These calculated values have been blurred a little, so none is exact

We ran approximate HSE06 hybrid DFT on C on B's site next to a vacancy of N in BN in F-43m (remark: C_B–v_N can rearrange into a lower defect; v_N can rearrange into a lower defect) and found that its binding energy (C_B• + V_N× → (C_B–V_N)•, > 0 is attractive) is 1.93 eV.

When interstitial H next to a F-for-O substitution in zircon (ZrSiO₄) is calculated with approximate HSE06 hybrid DFT, the binding energy (neutral defects, > 0 is attractive) is 3.61 eV.

When B on Ga's site next to Sn on Ga's site in wurtzite GaN in P63mc is calculated with approximate HSE06 hybrid DFT, the binding energy (p-type limit, EF = Ev, > 0 is attractive) is 0.29 eV.

When a substitutional S atom next to a substitutional Mg atom in C in Fd3̄m is calculated with approximate HSE06 hybrid DFT, the binding energy (n-type limit, EF = Ec, > 0 is attractive) is 1.6 eV.